Machine-learning estimates, not calculations

1. Ti₆O (101̄0) deposited on Co₂FeSi (111): ML-predicted r²SCAN+rVV10 work of separation per unit area 5.35 J/m2
2. Cmmm BiTi8O7(010) on I4/mmm TiAl3(112): ML-predicted r²SCAN+rVV10 work of separation per unit area 1.87 J/m2
3. V₈N (100) deposited on ZrAl₃ (001): ML-predicted r²SCAN+rVV10 work of separation per unit area 4.4 J/m2
4. β-W (100) deposited on Al (111): ML-predicted r²SCAN+rVV10 work of separation per unit area 4.27 J/m2
5. Ti₅Al₂C₃ (0001) deposited on Pd₃Sn (110): ML-predicted r²SCAN+rVV10 work of separation per unit area 4.26 J/m2
6. Mg (0001) deposited on PdSi (111): ML-predicted r²SCAN+rVV10 work of separation per unit area 2.08 J/m2
7. TiAl₃ (001) deposited on Ag₂SO₄ (111): ML-predicted r²SCAN+rVV10 (remark: this method failed a lab check: work of separation) work of separation per unit area 2.06 J/m2
8. Pm-3m TiTc(111) on I4/mmm WSi2(110): ML-predicted r²SCAN+rVV10 work of separation per unit area 5.08 J/m2